Estimated by a model fitted to DFT

crystal & symmetry & system & method & migration barrier [eV] \\
\hline
Cu2O & Pn-3m & Cr migration by the interstitial mechanism, cuprite, charge +2 & surrogate DFT-r2SCAN & 0.64 \\
diamond-cubic C & - & Be_i diffusion, q = +2 & ML-predicted DFT-r2SCAN & 1.25 \\
AlN & - & Ta_i diffusion, q = +1 & estimated DFT-r2SCAN & 1.91 \\
zircon-type ZrSiO4 & - & Ta_i diffusion, q = +2 & ML-predicted DFT-r2SCAN & 0.41 \\
bixbyite In2O3 & - & Pd_i diffusion, q = +4 & estimated DFT-r2SCAN & 1.87 \\
YF3 & Pnma & Ba migration by the interstitial mechanism, orthorhombic, charge +2 & ML-predicted DFT-r2SCAN & 1.62 \\
SiC & P63mc & P migration by the interstitial mechanism, 4H, charge +1 & ML-estimated DFT-HSE06 & 1.61 \\
GaP & - & Sn_i diffusion, q = 0 & ML-estimated DFT-HSE06 & 0.83 \\
orthorhombic Si2N2O & - & Nb_i diffusion, q = +1 & ML-predicted DFT-r2SCAN & 0.75 \\
tetragonal ZrO2 & - & migration of the Mg_Zr–V_Zr pair, q = -6 & ML-DFT-HSE06 & 2.64 \\
θ-Al2O3 & - & Mg_i diffusion, q = 0 & estimated DFT-HSE06 & 0.57 \\
TaN & P-6m2 & Sn migration by the vacancy mechanism, WC-type, on Ta's site, paired with a vacancy of Ta & ML-predicted DFT-r2SCAN & 3.6 \\
ZnO & - & migration of the Zr_Zn–V_Zn pair, q = 0 & ML-estimated DFT-r2SCAN & 1.44 \\
WSe2 & P63/mmc & Ni migration by the interstitial mechanism, bulk 2H, charge +1 & ML-estimated DFT-r2SCAN & 0.88 \\
GaAs & - & migration of the S_As–V_As pair, q = 0 & estimated DFT-r2SCAN & 2.55 \\
rutile GeO2 & - & interstitial vanadium diffusion, q = +2 & surrogate DFT-HSE06 & 1.16 \\